Estimates from a network trained on simulations for possibly hypothetical materials (not simulated directly)

[ML-r²SCAN] MnO (space group P6_3mc, No. 186), Mn–O antisite pair, charge: 0: swap energy ΔE_swap for two nearby atoms = 9.69 eV
[ML-r²SCAN] TeGe3 (space group P-4m2, No. 115), Ge–Te antisite pair, charge: 0: swap energy ΔE_swap for two nearby atoms = 0.50 eV
[ML-r²SCAN] Al5GeP4 (space group R3m), Al and Ge on each other's sites, charge: 0: swap energy ΔE_swap for two nearby atoms = 1.23 eV
[ML-r²SCAN] C10H10N4O2 (space group C2/c, No. 15), C–H antisite pair, charge: 0: swap energy ΔE_swap for two nearby atoms = 1.11 eV
[ML-r2SCAN+rVV10] K3Pm2ErSe6 (space group C2/m), Er and Pm on each other's sites, charge: 0: swap energy ΔE_swap for two nearby atoms = -0.01 eV
[ML-r²SCAN] Hf(CN2)2 (space group Pbcn, No. 60), C–Hf antisite pair, charge: 0: swap energy ΔE_swap for two nearby atoms = 4.72 eV
[ML-r²SCAN] Cu3In(BO3)2 (space group R-3, No. 148), In–B antisite pair, charge: 0: swap energy ΔE_swap for two nearby atoms = 2.92 eV
[ML-r²SCAN] AgMg3Se4 (space group Pm-3m, No. 221), Mg–Ag antisite pair, charge: 0: swap energy ΔE_swap for two nearby atoms = -0.11 eV
[ML-r2SCAN+U] Sr3Ra2O6 (space group R-3c), Ra and Sr on each other's sites, charge: 0: swap energy ΔE_swap for two nearby atoms = 0.49 eV
[ML-r²SCAN] MnZr6Si2 (space group Immm, No. 71), Mn–Zr antisite pair, charge: 0: swap energy ΔE_swap for two nearby atoms = 1.42 eV
[ML-r2SCAN+rVV10] In2AlP3 (space group P3m1), P and Al on each other's sites, charge: 0: swap energy ΔE_swap for two nearby atoms = 2.98 eV
[ML-r²SCAN] RbZn6Si2P7 (space group P-1, No. 2), P–Rb antisite pair, charge: 0: swap energy ΔE_swap for two nearby atoms = 3.79 eV
[ML-r²SCAN] Sc16CoP4Au4C7 (space group P-6m2), P and C on each other's sites, charge: 0: swap energy ΔE_swap for two nearby atoms = 0.98 eV
[ML-r²SCAN] Pd5MoS (space group P4/mmm), Mo and Pd on each other's sites, charge: 0: swap energy ΔE_swap for two nearby atoms = 1.21 eV
[ML-r²SCAN] BaAl2Si2O8 (space group I-42m, No. 121), Si–Al antisite pair, charge: 0: swap energy ΔE_swap for two nearby atoms = 0.95 eV
[ML-r²SCAN] Ag3Ga2AlSe6 (space group I-4), Al and Ga on each other's sites, charge: 0: swap energy ΔE_swap for two nearby atoms = 0.04 eV
[ML-r²SCAN] Pt6Cu5Ga (space group P6/mmm, No. 191), Ga–Pt antisite pair, charge: 0: swap energy ΔE_swap for two nearby atoms = 0.98 eV
[ML-r²SCAN] wurtz-stannite Li2CdGeO4, Li–Cd antisite pair, charge: 0: swap energy ΔE_swap for two nearby atoms = 0.82 eV
[ML-r²SCAN] LiTaO3 (space group P-1, No. 2), Li–Ta antisite pair, charge: 0: swap energy ΔE_swap for two nearby atoms = 2.24 eV
[ML-r²SCAN] SrMg2Cr (space group Cmcm, No. 63), Mg–Sr antisite pair, charge: 0: swap energy ΔE_swap for two nearby atoms = 1.07 eV
[ML-r2SCAN+U] LiFe3O2Cl6 (space group P-3m1), Li and Cl on each other's sites, charge: 0: swap energy ΔE_swap for two nearby atoms = 2.15 eV
[ML-r²SCAN] ZnGa2TiO6 (space group Imm2), Ti and Zn on each other's sites, charge: 0: swap energy ΔE_swap for two nearby atoms = 0.36 eV
[ML-r2SCAN+U] SrAs2O6 (space group P-31m, No. 162), As–Sr antisite pair, charge: 0: swap energy ΔE_swap for two nearby atoms = 8.61 eV
[ML-r2SCAN+rVV10] W3MoSe8 (space group P-6m2, No. 187), Mo–W antisite pair, charge: 0: swap energy ΔE_swap for two nearby atoms = -0.04 eV